Rb2LaB2HF16 (space group P63/m), H migration by the vacancy mechanism, charge: 1, path: the easiest by ML-r²SCAN on a learned potential's paths -> migration barrier 1.0 eV
IrSbTe (space group P21/c), migration of the Te vacancy, ion charge: 2, path: the easiest by ML-r²SCAN on a learned potential's paths -> migration barrier 2.7 eV
Ba3CaTa2O9 (space group P63/mmc), Ba migration by the interstitial mechanism, charge: 2, path: the easiest by ML-r²SCAN on a learned potential's paths -> migration barrier 0.5 eV
Ti6RbTe8 (space group P-3), migration of the Te vacancy, path: the easiest by ML-r²SCAN+rVV10 on a learned potential's paths -> migration barrier 1.3 eV
RhY2Si3 (space group P63/mmc), migration of the Si interstitial, path: the easiest by ML-r²SCAN on a learned potential's paths -> migration barrier 1.1 eV
Re3AlO12 (space group R3m), migration of the Re interstitial, ion charge: 2, path: the easiest by ML-HSE06 on a learned potential's paths -> migration barrier 1.4 eV
Zn3BeTe4 (space group P-43m), migration of the Zn vacancy, ion charge: 2, path: the easiest by ML-r²SCAN+rVV10 on a learned potential's paths -> migration barrier 1.2 eV
Al2SrO4 (space group I41md), migration of the Sr vacancy, ion charge: 2, path: the easiest by ML-HSE06 on a learned potential's paths -> migration barrier 1.9 eV